formula  symmetry  theory  remark  result
cubic Co<sub>2</sub>MnSi (110) contact on hexagonal BaAl<sub>2</sub>O<sub>4</sub> (10-10), fit 2  -  ML-r²SCAN+rVV10 with HSE06 band edges  this method failed a lab check  electron barrier 2.23 eV
Rb<sub>9</sub>In<sub>3</sub>As<sub>6</sub>I<sub>2</sub>Cl<sub>4</sub>  I4/mmm, #139  ML-r²SCAN+rVV10  -  hole mass 1.07 m_e